amorphous SiO2/HfO2 stack with an oxide layer whose cations are 75% germanium and 25% samarium
functional: ML-r²SCAN
remark: a learned potential made the glass; this method failed a lab check; the HfO2 is largely crystalline
ΔVth: -0.169 V

amorphous SiO2/HfO2 with an oxide layer of 75% La and 25% Ag
functional: ML-r²SCAN
remark: a learned potential made the glass; this method failed a lab check; the HfO2 is largely crystalline
ΔVth: -0.815 V

amorphous SiO2/HfO2 stack with an oxide layer whose cations are 75% lutetium and 25% samarium
functional: ML-r²SCAN
remark: a learned potential made the glass; this method failed a lab check; the HfO2 is largely crystalline
ΔVth: -0.300 V

amorphous SiO2/HfO2 stack with an oxide layer whose cations are 75% niobium and 25% silver
functional: ML-r²SCAN
remark: a learned potential made the glass; this method failed a lab check; the HfO2 is largely crystalline
ΔVth: -0.443 V

amorphous SiO2/HfO2 stack with an oxide layer whose cations are 75% yttrium and 25% boron
functional: ML-r²SCAN
remark: a learned potential made the glass; this method failed a lab check; the HfO2 is largely crystalline
ΔVth: -0.312 V

amorphous SiO2/HfO2 stack with an oxide layer whose cations are 75% molybdenum and 25% thulium
functional: ML-r²SCAN
remark: a learned potential made the glass; this method failed a lab check; the HfO2 is largely crystalline
ΔVth: -0.180 V

amorphous SiO2/HfO2 stack with an oxide layer whose cations are 75% niobium and 25% titanium
functional: ML-r²SCAN
remark: a learned potential made the glass; this method failed a lab check; the HfO2 is largely crystalline
ΔVth: -0.198 V

amorphous SiO2/HfO2 stack with an oxide layer whose cations are 75% samarium and 25% tantalum
functional: ML-r²SCAN
remark: a learned potential made the glass; this method failed a lab check; the HfO2 is largely crystalline
ΔVth: -0.357 V